ML-r2SCAN+rVV10 with HSE06 band edges gives tetragonal Ba2SnO4 (001) covered by cubic ScN (100) a VBM of ScN relative to Ba2SnO4 of 2.70 eV.
ML-r2SCAN+rVV10 with HSE06 band edges predicts that tetragonal SnO2 (100) covered by orthorhombic InS (101) has a VBM of InS relative to SnO2 of 2.74 eV.
ML-r2SCAN+rVV10 with HSE06 band edges predicts that α-SrBr2 (110) covered by 1:2 ordered perovskite Ba3MgNb2O9 (11-20) has a VBM of Ba3MgNb2O9 relative to SrBr2 of -0.35 eV.
ML-r2SCAN+rVV10 with HSE06 band edges gives tetragonal AlInP2 (100) [zincblende (110)] covered by orthorhombic GeAsSe (001), fit 2 a VBM of GeAsSe relative to AlInP2 of -0.40 eV.
ML-r2SCAN+rVV10 with HSE06 band edges gives perovskite YScO3 (110) covered by cubic Mg2Sn (111) a VBM of Mg2Sn relative to YScO3 of 4.26 eV.
ML-r2SCAN+rVV10 with HSE06 band edges predicts that hexagonal WSe2 (0001) covered by hexagonal ZnO (11-20) has a VBM of ZnO relative to WSe2 of -1.45 eV.
ML-r2SCAN+rVV10 with HSE06 band edges predicts that trigonal BaMg2Bi2 (10-11) covered by tetragonal ZrO2 (100), fit 3 has a VBM of ZrO2 relative to BaMg2Bi2 of -4.69 eV.
ML-r2SCAN+rVV10 with HSE06 band edges predicts that monoclinic ZrO2 (111) covered by rock-salt CdO (100), fit 2 has a VBM of CdO relative to ZrO2 of 0.66 eV.
ML-r2SCAN+rVV10 with HSE06 band edges gives tetragonal ZnGeP2 (101) covered by tetragonal GeO2 (110) a VBM of GeO2 relative to ZnGeP2 of -2.94 eV.
ML-r2SCAN+rVV10 with HSE06 band edges predicts that orthorhombic AgCuS (010) covered by orthorhombic Sr2Nb2O7 (010) has a VBM of Sr2Nb2O7 relative to AgCuS of -2.09 eV.
ML-r2SCAN+rVV10 with HSE06 band edges gives orthorhombic Sr2Ge (100) covered by rhombohedral KTbS2 (10-14) (remark: 4f levels left out) a VBM of KTbS2 relative to Sr2Ge of -2.67 eV.
ML-r2SCAN+rVV10 with HSE06 band edges gives orthorhombic LaScO3 (100) covered by rhombohedral Ba2NF (10-14) a VBM of Ba2NF relative to LaScO3 of 2.77 eV.